Learned estimates of DFT results for known or invented materials:

Cd5Ni15H8O24 (P21/c) was studied in ML-r2SCAN+rVV10, where its CBM effective mass equals 0.45 m_0.
BeKN (P4/nmm) was studied in ML-HSE06+D3, where its predicted band gap equals 2.80 eV.
Within ML-GW (G₀W₀@r2SCAN), β-NaFeO2-type LGSe is found to have a predicted band gap of 3.93 eV.
melt-quenched amorphous N66Zr23B11 was studied in ML-r2SCAN meta-GGA (remark: a learned potential made the glass), where its energy of formation from the elements equals -1.37 eV per atom.
Within ML-r2SCAN+rVV10 with HSE06 band edges, ML WS2/Cr (100) (remark: this method failed a lab check) is found to have a ΦBn of 0.81 eV.
Within ML-r2SCAN+rVV10 with HSE06 band edges, I4mm BaSrTi2O6(100) [perovskite (110)] on Pnma Sr3GeO(100) is found to have a band offset VBM(film) − VBM(substrate) of -3.55 eV.
The (110) surface of Cs2CaF4 (Pbam) was studied in ML-r2SCAN+rVV10, where its IP equals 5.93 eV.
Within ML-r2SCAN+rVV10 with HSE06 band edges, Ir3Si (001) on a NaO (10-10) substrate (remark: this method failed a lab check) is found to have a ΦBn of 1.73 eV.
The (001) surface of Ca5In4Ga (P4/mmm) was studied in ML-r2SCAN meta-GGA, where its surface energy equals 0.84 J/m².
Within ML-r2SCAN meta-GGA, InFeCa (P2/m) is found to have a shear modulus of elasticity of 29.0 GPa.
melt-quenched amorphous Te63Ge24As13 was studied in ML-r2SCAN+D3 (remark: a learned potential made the glass), where its form. energy equals 0.08 eV per atom.
the Cu3Au (111)/Ba2PbO4 (001) interface was studied in ML-r2SCAN+rVV10 (remark: this method failed a lab check), where its work of separation (WoS) equals 1.01 J/m².
Within ML-r2SCAN with HSE06 band edges, interstitial F in GaVO4 (Cmcm) (in the growth that favours it most) (remark: further charges may be stable) is found to have a formation energy ΔEf with the Fermi level at the center of the bandgap of 2.68 eV.
melt-quenched amorphous HfO2-SiO2-Sc2O3 (molar ratio 69.1:26.2:4.7) was studied in ML-r2SCAN+rVV10 (remark: a learned potential made the glass), where its density equals 7.20 g/cm³.
Within ML-r2SCAN meta-GGA, a TiSb2 contact on AlGaN2 (0001) is found to have an interfacial energy of 0.72 J/m².
a Pt3Pb contact on CdZnTe2 (110) was studied in ML-r2SCAN with HSE06 band edges (remark: this method failed a lab check), where its ΦBn equals 0.67 eV.
Sc2SiSe5(120) surface (P-1) (from the bulk band edges) was studied in ML-HSE06 hybrid DFT, where its IP equals 6.36 eV.
Within ML-r2SCAN with HSE06 band edges, a vanadium substitutional on iodine in Pb3TeO4I2 (Amm2) (remark: further charges may be stable) is found to have an acceptor ionization energy (0/-) of 1.84 eV.
Al2GeO5(31-4) surface (C2/c) was studied in ML-r2SCAN meta-GGA, where its surface energy equals 1.68 J/m².
amorphous La58Pb15Bi15Hf12 oxide was studied in ML-r2SCAN+rVV10 (remark: a learned potential made the glass), where its Young's modulus equals 65 GPa.
Within ML-r2SCAN with HSE06 band edges, a Ni3Si contact on BeTe (001) (remark: this method failed a lab check) is found to have a ΦBn of 1.98 eV.
Within ML-r2SCAN meta-GGA, Ta2Zn(N3)4 (Pca21) is found to have a CBM effective mass of 3.1 m_0.
Within ML-r2SCAN meta-GGA, InAu6Ca2 (R-3m) is found to have a B0 of 89 GPa.
Sc4CuTeO6 (P-1) was studied in ML-r2SCAN+U, where its shear modulus of elasticity equals 46.9 GPa.